Rough figures, taken from calculations and perturbed at random.

The approximate DFT-r2SCAN data give the metastable transition level above valence band (-1/-2) for an yttrium atom occupying a zirconium lattice site next to a tantalum atom occupying a hafnium lattice site (Y_Zr–Ta_Hf) in ordered Hf₀.₅Zr₀.₅O₂ (No. 7, an ordered alloy) as about 4.40 eV.
For W on Hf's site next to a vacancy of Hf in HfZrO4 (Pc, an ordered alloy) (remark: the host may rearrange around W_Hf–v_Hf(+1); W_Hf–v_Hf can rearrange into a lower defect; a level of W_Hf–v_Hf may be missing), we find the approximate DFT-HSE06 metastable transition level above valence band (+1/0) to be about 1.76 eV.
Next is a sodium atom occupying a magnesium lattice site next to a gallium atom occupying a magnesium lattice site (Na_Mg–Ga_Mg) in MgO (magnesia), where approximate DFT-r2SCAN puts the metastable transition level above valence band (0/-1) at about 5.3 eV.
In the approximate DFT-HSE06 description of a germanium atom occupying an yttrium lattice site next to an aluminum atom occupying an yttrium lattice site (Ge_Y–Al_Y) in cubic yttria (No. 206), the metastable transition level above valence band (+1/0) is 4.75 eV.
